Surrogate-model predictions

surrogate r2SCAN predicts that Hfᵢ diffusion in gallium oxide (Ga₂O₃) (space group C2/m) (β-phase, 2+ charge state) has a migration barrier of 1.85 eV.

ML-estimated HSE06 predicts that Sn on C's site next to interstitial F in 4H-SiC (space group P63mc) has a binding energy (positive if they attract) (between neutral defects) of 1.88 eV.

ML-r2SCAN predicts that Au migration by the interstitial mechanism in HfO2 (space group Pca21) (polar orthorhombic, charge +1) has a migration barrier of 1.25 eV.

ML-predicted r2SCAN predicts that Clᵢ diffusion in zirconia (ZrO₂) (space group P4₂/nmc) (tetragonal, 3+ charge state) has a migration barrier of 1.63 eV.